At the ML-r2SCAN meta-GGA level, Pd3Ir2Co3 in Cmc21 shows a Drude plasma frequency of 3.53 eV. According to ML-r²SCAN+rVV10, KAtCl in C2/m, #12 has an effective mass of a hole (m*$_{h}$) of 1.55 m_e. At the ML-r²SCAN+rVV10 with HSE06 band edges level, Pm-3m LaMg(110) on R-3m CuInO2(11-20) (remark: this method failed a lab check) shows an E$_{c}$ − E$_{F}$ at the interface of -0.03 eV. At the ML-r2SCAN meta-GGA level, the (151) facet of Na$_{3}$IrO$_{4}$ in Cmmm, #65 shows an ionization potential of 3.38 eV. At the ML-r2SCAN meta-GGA level, SrPt(PO4)2 in C2/m shows an ion-clamped dielectric constant of 3.57. According to ML-r2SCAN meta-GGA, the (210) facet of HfCr$_{4}$N$_{5}$ in I4/m, #87 has an adsorption energy E$_{ads}$ of H at the r2SCAN level of -0.47 eV. At the ML-r²SCAN+rVV10 with HSE06 band edges level, a rhombohedral Zr$_{3}$O (0001) contact to cubic ZnS (100) (remark: this method failed a lab check) shows an E$_{c}$ − E$_{F}$ at the interface of 1.41 eV. According to ML-PBEsol+U, YCu$_{2}$O$_{4}$ in C2/c, #15 has an ion-clamped dielectric constant of 8.8. According to ML-r²SCAN with HSE06 band edges, Nb$_{3}$Te on top of β-Ga$_{2}$O$_{3}$ (100) (remark: this method failed a lab check) has an E$_{c}$ − E$_{F}$ at the interface of 0.37 eV. According to ML-r²SCAN+rVV10, Si$_{3}$Sn$_{2}$GeS$_{3}$ in P1, #1 (remark: without LO-TO splitting) has an ω$_{max}$(Γ) of 501 cm⁻¹. According to ML-r2SCAN meta-GGA, a neutral La vacancy in La2RhZnIn in P21/m (La-rich) has a ΔE$_{f}$ of 2.78 eV. At the ML-r2SCAN meta-GGA level, a neutral vacant tellurium site (Va$_{\mathrm{Te}}$) in AuScTe$_{2}$ in P$\bar{3}$m1, #164 (μ_Te at the Te-rich limit) shows a ΔE$_{f}$ of 1.94 eV. According to ML-r²SCAN+U, a neutral O vacancy in MnSeO4 in Cmcm (O-rich) has a ΔE$_{f}$ of 1.17 eV. According to ML-r²SCAN+U, NdNiOsO$_{4}$ in P2$_{1}$/c, #14 has a heat of formation of -1.97 eV atom⁻¹. At the ML-r²SCAN with HSE06 band edges level, a vacant fluorine site (Va$_{\mathrm{F}}$) in Tl$_{3}$CaCd$_{2}$F$_{9}$ in P$\bar{1}$, #2 (in the growth regime where the defect forms most readily) (remark: further charges may be stable) shows a defect formation enthalpy with the Fermi energy at midgap of 0.35 eV. According to ML-HSE06 hybrid DFT, a hydrogen interstitial defect (H$_{\mathrm{i}}$) in half-Heusler LaPdBi (remark: further charges may be stable) has a (0/-) thermodynamic transition level above the valence band edge of 0.08 eV. At the ML-r²SCAN+rVV10 level, Bi$_{24}$RuSb$_{7}$Se$_{48}$ in Cm, #8 shows a heat of formation of -0.32 eV atom⁻¹. At the ML-r²SCAN+rVV10 level, I4/mmm Ba2HfS4(110) on P63/mmc MoTe2(0001) (remark: this method failed a lab check) shows a work of interfacial separation of 0.26 J/m². According to ML-r²SCAN+rVV10 with HSE06 band edges, Im-3m Cr(100) on R-3m TlBiTe2(0001) (remark: this method failed a lab check) has an E$_{c}$ − E$_{F}$ at the interface of -0.50 eV. At the ML-r²SCAN+rVV10 with HSE06 band edges level, Hf (0001) bonded to corundum-type In$_{2}$O$_{3}$ (0001) shows an E$_{c}$ − E$_{F}$ at the interface of -0.68 eV. At the ML-r2SCAN meta-GGA level, the (112) surface of Hf2RhAl3Ga4 in P-4m2 shows a surface energy σ of 1.06 J/m². At the ML-r²SCAN+rVV10 level, the (001) facet of C$_{12}$H$_{8}$Ag$_{2}$FeN$_{8}$ in C2/c, #15 (from the bulk band edges) shows an ionization potential of 5.16 eV. According to ML-r²SCAN+rVV10, HfSiLaO$_{x}$ glass (Hf:Si:La = 70:21:9) (remark: a learned potential made the glass) has a formation energy of -3.57 eV atom⁻¹. At the ML-HSE06+SOC level, the In$_{0.0625}$Al$_{0.9375}$As/In$_{0.625}$Al$_{0.25}$Ga$_{0.125}$As$_{0.8125}$P$_{0.1875}$ interface, (001) orientation, at the in-plane lattice constant of GaP (remark: this method failed a lab check) shows a conduction band offset (In$_{0.625}$Al$_{0.25}$Ga$_{0.125}$As$_{0.8125}$P$_{0.1875}$ relative to In$_{0.0625}$Al$_{0.9375}$As) of -0.04 eV. At the ML-r²SCAN with HSE06's shift level, SiAlPO$_{x}$ glass (Si:Al:P = 42:41:17) (remark: a learned potential made the glass; this method failed a lab check) shows a predicted E$_{Tauc}$ of 6.79 eV. According to ML-HSE06 hybrid DFT, the (001) facet of C$_{16}$H$_{8}$O$_{8}$Th in C2/c, #15 (from the bulk band edges) has an ionization potential of 6.63 eV. At the ML-r²SCAN+rVV10 level, Al3Sc(111) on La2SiO5(100) (X1 oxyorthosilicate structure) (remark: this method failed a lab check) shows a work of separation (WoS) of 1.05 J/m². According to ML-r²SCAN+rVV10 with HSE06 band edges, a hexagonal Hf (10$\bar{1}$0) contact to tetragonal Si$_{3}$Ge (112) [diamond structure (110)] (remark: this method failed a lab check) has an E$_{c}$ − E$_{F}$ at the interface of 0.32 eV. According to ML-r2SCAN meta-GGA, CaZnSnAs$_{2}$ in Cmc2$_{1}$, #36 has a conduction-band effective mass of 0.35 m_e. According to ML-r2SCAN meta-GGA, LaY$_{2}$In$_{2}$Ga$_{2}$ in R$\bar{3}$m, #166 has a Drude plasma frequency of 2.77 eV. According to ML-r2SCAN meta-GGA, the (001) surface of Sc5RuCu4 in P4/mmm has a surface energy σ of 1.52 J/m². At the ML-r2SCAN meta-GGA level, a neutral vacant ruthenium site (Va$_{\mathrm{Ru}}$) in Ru$_{3}$Al$_{2}$C$_{2}$ in Cmmm, #65 (μ_Ru at the Ru-rich limit) shows a ΔE$_{f}$ of 1.15 eV.